Formula; Symmetry; Theory; Electron work function [eV]
Ta2CoPdW(2-21) surface; P-1, No. 2; ML-r²SCAN; 4.65
YSr3Al2(010) surface; C2/m, No. 12; ML-r²SCAN; 2.72